Crystal & Symmetry & Theory & Result \\
\hline
VBa$_{5}$Mo$_{6}$ & Immm, #71 & ML-r2SCAN & colour CIELAB (L*) 76.0 \\
K3Tl3SnO8 & R-3m & ML-r²SCAN + SOC & conduction spin splitting 0.0 meV \\